ML-r2SCAN with HSE06 band edges gives Mg on Rh's site in LaRh3O6 [C2/m] (in the growth that favours it most) (remark: further charges may be stable) a formation energy with Fermi level in mid gap of -0.20 eV.
ML-r2SCAN with HSE06 band edges predicts that Sn on Ga's site in Sr3Ga3SbSi2O14 [P321] (in the growth that favours it most) (remark: further charges may be stable) has a formation energy with Fermi level in mid gap of 0.01 eV.